Values estimated by a neural network (not calculations):

When amorphous 40.7ZrO2-39.5SiO2-19.8Y2O3 (mol%) is calculated with ML-r²SCAN with HSE06's shift (remark: a learned potential made the glass; this method failed a lab check), the estimated Tauc gap is 5.54 eV.

When Ag7GeIn8S16 (I-43m, no. 217) is calculated with ML-r²SCANh, the estimated band gap Eg is 0.00 eV.

We ran ML-HSE06 on Ce2Rb2Se6Zr (P2_1, no. 4) and found that its estimated band gap Eg is 2.25 eV.

When Pt5Y (P6/mmm, no. 191) is calculated with ML-r²SCAN+rVV10, the G is 86 GPa.

When ZrVSi on CdTe(001) is calculated with ML-r2SCAN, the interfacial energy γ is 0.28 J m-2.

When AgBa2FO2 (R-3m, no. 166) is calculated with ML-r2SCAN, the electron band mass is 1.04 m0.

When Ga on Sn's site in BeZnSn2As4 (I-4) is calculated with ML-HSE06 (remark: further charges may be stable), the E(−/0) - E_VBM is 0.00 eV.

We ran ML-r2SCAN on BaMnBe13Cu4Pt4 (I4/mmm) and found that its formation energy from the elements is -0.36 eV atom⁻¹.

We ran ML-r²SCAN+rVV10 on a (001)-oriented BrCs surface (P-1, no. 2) and found that its E_vac − E_VBM is 5.70 eV.

When Pm-3m FeCo(110) on F-43m InSb(110) is calculated with ML-r²SCAN+rVV10 (remark: this method failed a lab check), the W_sep is 1.98 J m-2.

We ran ML-r2SCAN on ordered ThI0.25Cl0.75N (P2_1, no. 4) (remark: without LO-TO splitting) and found that its highest optical phonon frequency at Γ is 628 1/cm.

We ran ML-r²SCAN+U on AtKMgNiO6 (P312, no. 149) (at 300 K) and found that its lattice thermal conductivity κ_pure of isotopically pure material is 4.8 W m⁻¹ K⁻¹.

When a ZrO2(001) [P4_2/nmc]/Ba2TiO4(10-1) [P2_1/c] junction is calculated with ML-r²SCAN+rVV10 (remark: this method failed a lab check), the W_sep is 1.43 J m-2.

We ran ML-r²SCAN+rVV10 on amorphous 54.1SiO2-37.8CaO-8.1P2O5 (mol%) (remark: a learned potential made the glass) and found that its formation energy is -3.06 eV atom⁻¹.

When Al0.5625Ga0.4375P0.6875Sb0.3125/Si0.65625Ge0.34375 on Si0.5Ge0.5(110) is calculated with ML-HSE06 + spin-orbit coupling (remark: this method failed a lab check), the CBM of Si0.65625Ge0.34375 relative to Al0.5625Ga0.4375P0.6875Sb0.3125 is -0.03 eV.

We ran ML-r²SCAN+rVV10 on amorphous 65.3Nb2O5-34.7SiO2 (mol%) (remark: a learned potential made the glass) and found that its formation energy is -2.86 eV atom⁻¹.

When Se5TeW3 (P-62m, no. 189) is calculated with ML-HSE06+D3, the formation energy from the elements is -0.50 eV atom⁻¹.

When a (100)-oriented N4Ti3 surface (Pnma, no. 62) is calculated with ML-r2SCAN, the E_vac − E_VBM is 5.89 eV.

We ran ML-r2SCAN on SrCu (Pnma) and found that its electrical resistivity at 300 K is 19.2 uOhm cm.

We ran an ML model of a learned potential on amorphous 65.8SiO2-24.2Y2O3-10.1Ta2O5 (mol%) and found that its mass density is 4.25 g/cm³.

We ran ML-HSE06 + spin-orbit coupling on GaAs0.75Sb0.25/In0.5625Al0.4375As on Zn0.375Cd0.625Se(001) (remark: this method failed a lab check) and found that its VBM of GaAs0.75Sb0.25 relative to In0.5625Al0.4375As is 0.57 eV.

When Tl2SnOS (P21/m) is calculated with ML-r²SCAN+rVV10, the effective mass (holes) is 0.41 m0.

We ran ML-HSE06 + spin-orbit coupling on MgS0.125Se0.875/In0.5625Al0.4375As0.875Sb0.125 on GaAs(001) (remark: this method failed a lab check) and found that its VBM of MgS0.125Se0.875 relative to In0.5625Al0.4375As0.875Sb0.125 is -2.03 eV.

When BaNiO5Tb2 (P4/mbm, no. 127) is calculated with ML-r²SCAN+rVV10, the G is 81 GPa.

When Ti2Pd3 in contact with β-Ga2O3(-201) is calculated with ML-r2SCAN, the interfacial energy γ is -1.74 J m-2.

We ran ML-r2SCAN on K2O11Sb4 (C2/m, no. 12) and found that its average LTC at 300 K excluding isotope scattering, from r2SCAN Boltzmann transport calculations is 1.38 W m⁻¹ K⁻¹.

We ran ML-r²SCANh on ordered Sn0.5Si0.5Se2 (I-4, no. 82) (remark: without LO-TO splitting) and found that its highest optical phonon frequency at Γ is 435 1/cm.

We ran ML-r²SCAN+rVV10 on a FeNi3(111) [Pm-3m]/Yb(100) [Fm-3m] junction (remark: this method failed a lab check) and found that its W_sep is 2.77 J m-2.

When AlP0.25Sb0.75/InP0.625Sb0.375 on InP(001) is calculated with ML-HSE06 + spin-orbit coupling (remark: this method failed a lab check), the VBM of AlP0.25Sb0.75 relative to InP0.625Sb0.375 is -0.23 eV.

When the (111) surface of SrMg4Ir (Pmma) is calculated with ML-r2SCAN, the WF is 3.04 eV.

When an isolated Ir solute atom in omega-Ti is calculated with ML-r2SCAN, the heat of solution with respect to the pure elemental solute is -1.47 eV.

When the neutral Cu vacancy (V_Cu) in Au6Cu2InPa3 (P6/mmm, no. 191) (Cu-rich) is calculated with ML-r2SCAN, the defect formation enthalpy ΔHf is 0.85 eV.